Estimated by a model fitted to DFT

At the ML-r²SCAN+rVV10 level, the Zr2InN (0001)/MgB9N (0001) interface (remark: this method failed a lab check: work of separation) shows a W_sep of 3.5 J m-2.
At the ML-r²SCAN+rVV10 level, Pb (111)/YAlO3 (001) (remark: this method failed a lab check: a work of adhesion's change between two substrates) shows a W_sep of 0.5 J m-2.
According to ML-r²SCAN+rVV10, P3121 Te(10-10) on P42/mnm TiO2(110) has a W_sep of 0.3 J m-2.
At the ML-r²SCAN+rVV10 level, the BeAl2O4 (101)/Sr2Sn (100) interface shows a W_sep of 1.6 J m-2.
At the ML-r²SCAN+rVV10 level, the Ti2AlN (0001)/B (10-11) interface (remark: this method failed a lab check: work of separation) shows a W_sep of 5.6 J m-2.
At the ML-r²SCAN+rVV10 level, Pm-3m HoTl(100) on Fm-3m RbF(100) (remark: this method failed a lab check: work of separation) shows a W_sep of 0.6 J m-2.
At the ML-r²SCAN+rVV10 level, the MgSc2S4 (110)/Ga2Se3 (010) interface shows a W_sep of 0.7 J m-2.
At the ML-r²SCAN+rVV10 level, the Mg (0001)/ScB12 (100) interface shows a W_sep of 2.5 J m-2.
At the ML-r²SCAN+rVV10 level, the CoSn (0001)/CrB (111) interface shows a W_sep of 4.1 J m-2.
At the ML-r²SCAN+rVV10 level, the BaMoO3 (111)/hexagonal MoS2 (0001) interface (remark: this method failed a lab check: work of separation) shows a W_sep of 2.3 J m-2.
According to ML-r²SCAN+rVV10, the TiAl (110)/In (001) interface has a W_sep of 2 J m-2.
According to ML-r²SCAN+rVV10, W (110)/Zr-terminated ZrB2 (0001) (remark: this method has passed no lab check, and failed one on pairs that react) has a W_sep of 5 J m-2.
At the ML-r²SCAN+rVV10 level, the YPt3 (111)/trigonal GeO2 (10-10) interface (remark: this method failed a lab check: work of separation) shows a W_sep of 2.9 J m-2.
At the ML-r²SCAN+rVV10 level, Fm-3m RbBr(100) on Fm-3m MgS(100) shows a W_sep of 0.2 J m-2.
At the ML-r²SCAN+rVV10 level, the SeO2 (100)/Ca3BN3 (110) interface shows a W_sep of 1 J m-2.
According to ML-r²SCAN+rVV10, CuZn (110)/MgAl2O4 (001) (remark: this method failed a lab check: a work of adhesion's change between two substrates) has a W_sep of 0.6 J m-2.
At the ML-r²SCAN+rVV10 level, Pd(001) on Si-ended Ti3SiC2(0001) (312 MAX structure) (remark: this method has passed no lab check, and failed one on pairs that react) shows a W_sep of 5.1 J m-2.
At the ML-r²SCAN+rVV10 level, the Na2HgO2 (110)/Si2CN4 (100) interface shows a W_sep of 1.7 J m-2.
At the ML-r²SCAN+rVV10 level, Zr (0001)/MoSi2 (101) (remark: this method has passed no lab check, and failed one on pairs that react) shows a W_sep of 4.2 J m-2.
At the ML-r²SCAN+rVV10 level, the AuSn (0001)/HfN (100) interface shows a W_sep of 1.9 J m-2.
At the ML-r²SCAN+rVV10 level, P63/mcm Hf5Si3(10-10) on P63/mmc Hf(0001) shows a W_sep of 4.1 J m-2.
According to ML-r²SCAN+rVV10, the CoSn (20-21)/HfC (100) interface has a W_sep of 2 J m-2.
According to ML-r²SCAN+rVV10, Sn (100)/quartz-structured GeO2 (0001) (remark: this method failed a lab check: a work of adhesion's change between two substrates) has a W_sep of 0.3 J m-2.
At the ML-r²SCAN+rVV10 level, Fd-3m Bi2Ru2O7(111) on Fm-3m Al(111) shows a W_sep of 3.3 J m-2.